Approximate values from a learned model for known or invented materials

At the ML model of a dielectric-dependent hybrid + spin-orbit coupling level, the CaHfO3/AgTaO3 interface, strained to Ba0.5Ca0.5Hf0.5Ti0.5O3 (001) (remark: this method failed a lab check) shows a hole barrier from the first layer into the second of -1.01 eV.
According to ML-r²SCAN, TlSr(CO3)F (P-6m2) has an electronic permittivity of 3.06.
At the ML-r2SCAN+rVV10 level, amorphous Y35Si34Zr31 oxide (remark: a learned potential made the glass) shows a Young's modulus of 105 GPa.
At the ML-r2SCAN with HSE06 band edges level, a N-for-Bi substitution (N_Bi) in Bi12SnO20 (I23) (in the growth environment that most promotes this defect) (remark: further charges may be stable) shows a formation energy with Fermi level in mid gap of 3.87 eV.
At the ML-r2SCAN+rVV10 level, ordered Al0.5In0.5Sb0.5P0.5 (C2) shows a hole mass of 0.37 m_e.
At the ML-r²SCAN level, TiTaVPt3Ge2Bi (Cm) shows a formation energy of -0.59 eV per atom.
At the ML-HSE06 + spin-orbit coupling level, the InAs/AlxGa1−xAs (x = 0.25) interface, strained to GaAs (001) (remark: this method failed a lab check) shows a hole barrier from the first layer into the second of 0.49 eV.
At the ML-r2SCAN+rVV10 level, the (011) surface of SbB2O2F5 (P1) shows a surface energy of 0.27 J/m².
At the ML-r²SCAN level, the (10-11) ZnGe8N10 surface (R-3) shows an ionization energy of 5.44 eV.
According to ML-r²SCAN, La2O(CN2)2 (C2/c) has a bulk modulus of 101 GPa.
At the ML-r²SCAN level, AgPtPTi2 (Cmc21) shows a shear modulus of 49 GPa.
According to ML-r2SCAN+rVV10, amorphous H72B28 oxynitride with 18% N (remark: a learned potential made the glass) has a formation energy of -1.72 eV/atom.